Estimates for ideal, clean interfaces

crystal  method  W_sep [J/m²]
orthorhombic FeSe2 (001)/orthorhombic ScAlN2 (100) [wurtzite (11-20)] junction  estimated r2SCAN+rVV10  1.81